These calculated values have been blurred a little, so none is exact

| compound | system | theory | remark | transition level above valence band (+1/0) [eV] |
|---|---|---|---|---|
| monoclinic HfO2 | substitutional Sr on the Hf site with substitutional Sr on the Hf site as its nearest neighbour | approximate HSE06 | the host may rearrange around Sr_Hf–Sr_Hf(+1); a lower state of Sr_Hf–Sr_Hf(+1) may be missing; the host may rearrange around Sr_Hf–Sr_Hf(0) | 0.8 |